Learned estimates of DFT results for known or invented materials (not first-principles results).

AsSiP₃O₁₁ [No. 167] was studied in ML-hybrid DFT (HSE06), where its high-frequency relative permittivity equals 2.7.
In2Cr3O12 [Ia-3d] was studied in ML-DFT (r2SCAN), where its r2SCAN high-frequency relative permittivity equals 3.5.